Machine-learning estimates, not calculations

cubic Y2O3 (Ia-3), Te on O's site next to a vacancy of Y; ML-HSE06 (remark: shallow levels aren't counted); (2+/1+) double donor level above the valence band: 1.56 eV
tetragonal SnO, interstitial vanadium diffusion, charge state +3; ML-predicted r²SCAN; migration barrier: 0.89 eV
β-Ga2O3 (C2/m), Mo on Ga's site next to interstitial K; ML-estimated HSE06; binding energy Eb (positive means attraction) for Fermi level at the host's own trapped hole's level: -1.02 eV
2H-WS₂, Hᵢ–Zn_{W}; ML-predicted HSE06; binding energy Eb (positive means attraction) for (Zn_{W}–Hᵢ) (q = -1) formed from Zn_{W} (q = -2) + Hᵢ (q = +1): 1.66 eV
anatase TiO₂, interstitial Si (Siᵢ) diffusion, charge state +2; surrogate r²SCAN; migration barrier: 1.26 eV
bixbyite Sc₂O₃, interstitial Zr (Zrᵢ) diffusion, charge state +4; ML-estimated r²SCAN; migration barrier: 2.22 eV
rutile SnO₂ (P4₂/mnm), Si_{Sn}–Cl_{O}; ML-estimated HSE06 (remark: shallow levels aren't counted); (3+/2+) triple donor level above the valence band: 0.14 eV
hexagonal La₂O₃ (P3̄m1), Na_{La}–In_{La}; ML-estimated HSE06; binding energy Eb (positive means attraction) for n-type limit, EF = Ec: -0.23 eV
monoclinic HfO₂, Re_{Hf}–Ba_{Hf}; surrogate HSE06; binding energy Eb (positive means attraction) for (Ba_{Hf}–Re_{Hf}) (q = -2) formed from Ba_{Hf} (q = -2) + Re_{Hf} (q = 0): 0.27 eV
4H-SiC (P63mc), Ga on Si's site next to interstitial N; ML-HSE06; binding energy Eb (positive means attraction) for neutral defects: 1.59 eV
diamond cubic Si (Fd3̄m), O_{Si}–Mo_{Si}; estimated HSE06; binding energy Eb (positive means attraction) for neutral defects: 2.03 eV
ordered Hf₀.₅Zr₀.₅O₂ (Pc), Ti_{Zr}–Mg_{Hf}, ordered alloy structure; surrogate HSE06; binding energy Eb (positive means attraction) for (Mg_{Hf}–Ti_{Zr}) (q = -4) formed from Mg_{Hf} (q = -2) + Ti_{Zr} (q = -2): -0.53 eV
zinc-blende GaAs (F-43m), Nb on Ga's site next to Sr on Ga's site; surrogate HSE06; binding energy Eb (positive means attraction) for p-type limit, EF = Ev: 0.56 eV
θ-Al₂O₃, interstitial Sb (Sbᵢ) diffusion, charge state +1; estimated r²SCAN; migration barrier: 0.61 eV
ZnS (F-43m), Nb migration by the vacancy mechanism, zinc-blende, on Zn's site, paired with a vacancy of Zn, charge -2; ML-predicted r²SCAN; migration barrier: 1.57 eV
bixbyite In₂O₃, diffusion of O-site Te via O vacancies, charge state +2; estimated r²SCAN; migration barrier: 2.51 eV
alpha-quartz SiO2 (P3221), N on O's site next to Sr on Si's site; ML-predicted HSE06 (remark: shallow levels aren't counted); (1-/2-) double acceptor level above the valence band: 4.93 eV
ZrSiO4 (I41/amd), Be on Zr's site next to a vacancy of Si; ML-predicted HSE06; binding energy Eb (positive means attraction) for (Be_{Zr}–v_{Si}) (q = +1) formed from Be_{Zr} (q = +1) + v_{Si} (q = 0): 1.7 eV
alpha-GaN, Y_{Ga}–Si_{Ga}; surrogate HSE06; binding energy Eb (positive means attraction) for neutral defects: 0.14 eV
cuprite Cu₂O, Coᵢ–Cl_{O}; estimated HSE06; binding energy Eb (positive means attraction) for (Cl_{O}–Coᵢ) (q = +1) formed from Cl_{O} (q = 0) + Coᵢ (q = +1): 0.58 eV
AlAs (F-43m), N migration by the vacancy mechanism, zinc-blende, on As's site, paired with a vacancy of As, charge -1; estimated r²SCAN; migration barrier: 2.57 eV
BN (F-43m), I on N's site next to W on B's site; ML-estimated HSE06; binding energy Eb (positive means attraction) for neutral defects: 2.92 eV
zinc-blende GaP, diffusion of P-site F via P vacancies, charge state +3; ML-HSE06; migration barrier: 2.69 eV
wurtzite AlN (P63mc), Hf on Al's site next to Mn on Al's site; ML-estimated HSE06 (remark: shallow levels aren't counted); (1+/0) donor level below the conduction band: 3.85 eV
zinc-blende ZnSe, Naᵢ–C_{Se}; ML-predicted HSE06; binding energy Eb (positive means attraction) for neutral defects: 2.58 eV
cubic BAs (F-43m), Ge on B's site next to interstitial vanadium (V, which isn't a vacancy); ML-predicted HSE06 (remark: shallow levels aren't counted); (1+/0) donor level above the valence band: 1.63 eV
zinc-blende CdTe (F4̄3m), Beᵢ–I_{Te}; estimated HSE06; binding energy Eb (positive means attraction) for neutral defects: 0.27 eV
InGaZnO₄ (P2/m), Na_{Ga}–Mg_{Ga}, ordered alloy structure; ML-predicted HSE06; binding energy Eb (positive means attraction) for (Mg_{Ga}–Na_{Ga}) (q = 0) formed from Mg_{Ga} (q = 0) + Na_{Ga} (q = 0): 0.66 eV
bulk 2H-WSe₂, interstitial B (Bᵢ) diffusion, charge state +1; surrogate r²SCAN; migration barrier: 1.19 eV
tetragonal SrTiO3 (I4/mcm), Sn on Sr's site next to interstitial C; ML-HSE06; binding energy Eb (positive means attraction) for neutral defects: 1.29 eV
m-ZrO₂, Si_{Zr}–Sb_{Zr}; estimated HSE06; binding energy Eb (positive means attraction) for neutral defects: 0.29 eV
rhombohedral LaAlO3 (R-3c), C on O's site next to Cl on O's site; estimated HSE06; binding energy Eb (positive means attraction) for (C_{O}–Cl_{O}) (q = +7) formed from C_{O} (q = +6) + Cl_{O} (q = +1): -0.52 eV